Machine-learning estimates, not calculations

| formula | symmetry | system | theory | remark | result |
|---|---|---|---|---|---|
| 3C-GaP | - | single Mn atom replacing Ga as a nearest neighbour of a single Ca atom replacing Ga | ML-HSE06 | shallow levels aren't counted | ε(0/-1) measured down from the conduction band edge 2.14 eV |
| wurtzite ZnO | P63mc | As replacing a Zn atom paired with C at a Zn site | ML-estimated HSE06 | shallow levels aren't counted | position of the +3/+2 level above the VBM 1.8 eV |
| 4H-SiC | P63mc | N on C's site next to Y on C's site | ML-predicted HSE06 | - | charge-conserving binding energy for N_C(+1) + Y_C(+2) → N_C–Y_C(+3) -0.18 eV |
| diamond cubic Si | Fd-3m | first-neighbour pair formed by one Mn atom in an interstitial position and one Mn atom in an interstitial position | surrogate HSE06 | shallow levels aren't counted | +2/+1 thermodynamic level (from VBM) 0.69 eV |